- Sc (0001) coating on Ta₂Si (101) (CuAl2 structure): ML-r2SCAN+rVV10 (remark: this method failed a lab check) work of separation 3.8 J/m²
- W (110) coating on BiOCl (001) (matlockite structure): ML-r2SCAN+rVV10 (remark: this method failed a lab check) work of separation 0.7 J/m²
- Pd(111) on VSi-ended V3Si(001) (A15 structure): ML-r2SCAN+rVV10 (remark: this method failed a lab check) work of separation 4.8 J/m²
- Zr(0001) on ZrO2(101) (tetragonal zirconia structure): ML-r2SCAN+rVV10 (remark: this method failed a lab check) work of separation 2.4 J/m²
- Sn (100) coating on Mo₂C (111) (ζ-Fe2N structure): ML-r2SCAN+rVV10 (remark: this method failed a lab check) work of separation 2.5 J/m²
- Ni (001) coating on B-ended Mo₂B (001) (CuAl2 structure): ML-r2SCAN+rVV10 (remark: this method failed a lab check) work of separation 4.9 J/m²
- Bi (0001) coating on Zr-ended ZrB₂ (0001) (aluminium diboride structure): ML-r2SCAN+rVV10 (remark: this method failed a lab check) work of separation 1.8 J/m²
- Cr (110) coating on LaB₆ (111) (calcium hexaboride structure): ML-r2SCAN+rVV10 (remark: this method failed a lab check) work of separation 3.0 J/m²
- Tl (0001) coating on ScN (001) (rock salt structure): ML-r2SCAN+rVV10 (remark: this method failed a lab check) work of separation 0.7 J/m²
- Ir (111) coating on TaC (110) (rock salt structure): ML-r2SCAN+rVV10 (remark: this method failed a lab check) work of separation 5.1 J/m²
- AgMg (110) coating on YF₃ (111) (β-YF3 structure): ML-r2SCAN+rVV10 (remark: this method failed a lab check) work of separation 0.8 J/m²
- TiAl (101) coating on NaF (110) (rock salt structure): ML-r2SCAN+rVV10 (remark: this method failed a lab check) work of separation 0.8 J/m²
- Al(111) on SrHfO3(001) (orthorhombic perovskite structure): ML-r2SCAN+rVV10 (remark: this method failed a lab check) work of separation 1.3 J/m²
- Mo(110) on NaF(110) (rock salt structure): ML-r2SCAN+rVV10 (remark: this method failed a lab check) work of separation 0.7 J/m²
- Co (0001) coating on MoSi₂ (110) (molybdenum disilicide structure): ML-r2SCAN+rVV10 (remark: this method failed a lab check) work of separation 4.3 J/m²
- Pt (111) coating on Al-ended Nb₂AlC (0001) (211 MAX structure): ML-r2SCAN+rVV10 (remark: this method failed a lab check) work of separation 5.0 J/m²